| Formula | Space group | Method | B/G |
|---|---|---|---|
| AuIn4 | Ccce | ML-r²SCAN | 4.32 |
| Hf2IrGe2 | C2/m | ML-r²SCAN | 2.42 |
| cubic CsBC3BrF9 | P2_13 | ML-r²SCAN | 2.18 |
| tetragonal SmSnZn3 | I4mm | ML-r²SCAN | 2.02 |
| monoclinic NdPtPb | Pm | ML-r²SCAN | 2.52 |
| orthorhombic Na2MgF4 | Cmmm | ML-r²SCAN | 1.74 |
| Sc3Ir2Ga | P4/mmm | ML-r²SCAN | 2.25 |
| triclinic (C2H6OTe)(CH2Cl2) | P-1 | ML-r2SCAN+rVV10 | 1.99 |
| trigonal Zr3Sc5Ga4Se2 | P-3m1 | ML-r²SCAN | 1.74 |
| tetragonal CePr2Ga2Sn3Au | P4/mmm | ML-r²SCAN | 1.95 |
| Ge3IrRu2O12 | Cmmm | ML-r²SCAN | 2.06 |
| orthorhombic LaRe2Si2 | Imma | ML-r²SCAN | 1.65 |
| cubic Sc2Ti2GaCo3 | P4_332 | ML-r²SCAN | 1.80 |
| Ba16Ga8Mo7RuO48 | I4/mmm | ML-r2SCAN+U | 1.79 |
| monoclinic C14H12CoN4Te2 | C2/c | ML-r2SCAN+rVV10 | 2.39 |
| orthorhombic SrMg2Sc3NiGeRh | Immm | ML-r²SCAN | 1.86 |
| orthorhombic TaBi5 | Immm | ML-r2SCAN+rVV10 | 2.57 |
| tetragonal Ba2RhIr3Si4 | P-4m2 | ML-r²SCAN | 1.74 |
| tetragonal ScLa4Sn6 | I-42m | ML-r²SCAN | 1.95 |
| rhombohedral NbReO6 | R3 | ML-r²SCAN | 1.188 |
| triclinic Mg2Cr2Ga2Fe3Cu3O12 | P-1 | ML-r²SCAN | 2.64 |
| orthorhombic ZrScGa | Pnma | ML-r²SCAN | 2.06 |
| tetragonal PdPt6Cu | P4/mmm | ML-r²SCAN | 3.39 |
| monoclinic CaTh2P2 | P2_1/c | ML-r²SCAN | 1.87 |
| monoclinic NbPt8Zn2 | C2/m | ML-r²SCAN | 3.23 |
| CsYSe2 | R-3m | ML-r2SCAN+rVV10 | 1.65 |
| orthorhombic Ba2CaBi2 | Pnma | ML-r²SCAN | 1.99 |
| tetragonal Zr2RuNiBi2 | I-42d | ML-r²SCAN | 2.12 |
| Zr4CuGa3 | P-3m1 | ML-r²SCAN | 2.03 |
| cubic Y2Rh6Sb | Fm-3m | ML-r²SCAN | 2.94 |
| hexagonal YZr5 | P6/mmm | ML-r²SCAN | 1.81 |
| Li6BiSb | R-3m | ML-r2SCAN+rVV10 | 1.183 |